Estimates from a network trained on simulations for possibly hypothetical materials (not calculations)

| Compound | Space group | Theory | Result |
|---|---|---|---|
| Na$_{4}$TiO$_{4}$ | P$\bar{1}$ | ML-HSE06 | static dielectric constant κ 6.4 |
| Sc5Sb15Te18Se12 | R3m | ML-r²SCAN+rVV10 | estimated electronic band gap 0.6 eV |
| RbPdH$_{2}$Cl$_{8}$ | P$\bar{1}$ | ML-HSE06 | estimated electronic band gap 1.3 eV |
| Ir2B3 | P63/mmc | ML-PBEsol+SOC | electrical resistivity at 300 K 20 μΩ-cm |